Learned estimates of DFT results

Al₅Si₄SbO₁₈ (space group P4̄3n, no. 218) by ML-r2SCAN meta-GGA -> E_form -2.90 eV per atom
AuBa₂SbTe (space group P1̄, no. 2) by ML-r2SCAN+rVV10 -> E_form -1.36 eV per atom